ML estimates (not simulated directly)

## CdP2 [P43212], Ge on P's site
ML-HSE06 results
remark: further charges may be stable
E(0/+1) - E_VBM: 0.25 eV